Surrogate-model predictions

When Ba3W2O9 (01-12)/CdSnAs2 (110) is calculated with ML-estimated r2SCAN+rVV10, the work of separation is 0.54 J/m².
We ran ML-estimated r2SCAN+rVV10 on In (001)/Ca2SiO4 (100) (remark: this method failed a lab check: work of separation) and found that its work of separation is 0.75 J/m².
When a Zn (0001)/rock salt-type VN (110) stack is calculated with ML-estimated r2SCAN+rVV10 (remark: this method has passed no lab check, and failed one on pairs that react), the work of separation is 2.11 J/m².
We ran ML-estimated r2SCAN+rVV10 on P-3m1 Pd3P2S8(0001) on Pnma SrY2O4(100) and found that its work of separation is 0.33 J/m².
We ran ML-estimated r2SCAN+rVV10 on Pa (110)/AuSn4 (010) and found that its work of separation is 2.3 J/m².
When F-43m TaRuSb(100) on Pm-3m PbTiO3(100) is calculated with ML-estimated r2SCAN+rVV10, the work of separation is 1.71 J/m².
We ran ML-estimated r2SCAN+rVV10 on Mo2GaC (0001)/CsAu (110) (remark: this method failed a lab check: work of separation) and found that its work of separation is 1.32 J/m².
We ran ML-estimated r2SCAN+rVV10 on NaO (10-10)/CdZnTe2 (112) [zincblende (110)] and found that its work of separation is 0.97 J/m².